| formula | symmetry | case | theory | remark | acceptor level (0/-1) above Ev [eV] |
|---|---|---|---|---|---|
| monoclinic GaNbO₄ | No. 12 | Mn on the Nb site (MnNb) | ML-HSE06 | further charges may be stable | 1.69 |